# A fitted model's guesses for materials that may not exist

Formula, Symmetry, Theory, Reflectivity (550 nm) [%]
Mn₃AlB₈, P6/mmm, ML-r²SCAN, 48.9